Estimates, from a fitted model

For each compound: ML-estimated thermal conductivity [W/mK]; ML-estimated indentation hardness [HV]; ML-estimated formation enthalpy [eV/atom]
Yb2CdTe4, 1.10, 161, -1.18
Co₂NF, 16.0, 598, -0.78
HfSe₅, 3.38, 183, -0.74
Bi₀.₆As₀.₄, 7.2, 47.7, -0.02
LiZn₄Sb₃, 2.31, 210, -0.23
Sr₂P₂H₁₀SiCl₂O₁₁, 1.18, 162, -1.89
NiAgSb2, 33.9, 261, -0.16
Rb₃Sc₂Cl₉ (R3̄c), 1.02, 94, -2.42
Ga₇As₄, 10.3, 416, -0.26
Hf(NbO4)2, 2.65, 831, -3.02
HfCl₅ (P2₁/c), 1.23, 92, -1.88
Na₂YScF₈, 3.37, 254, -3.93
CeOPSe2, 1.23, 323, -1.82
DyInPd, 12.9, 338, -0.87
NaInO₀.₃Te₁.₇, 0.60, 108, -0.82
KZr₂MnF₁₁ (C2/m), 1.42, 298, -3.71
Ga₂CuO₀.₁₀₅S₃.₃₉₅, 2.89, 441, -0.84
AgBiO₂, 1.75, 236, -0.85
TlAlTe2, 0.61, 108, -0.52
AgPSe₂ (Fm3̄m), 0.84, 118, -0.13
YbCa₂Bi₂, 1.64, 194, -1.02
Li₂SiWO₆, 3.34, 714, -2.58
Ho₃MnInS₇, 1.05, 370, -1.77
CrRuTe3, 1.96, 296, -0.33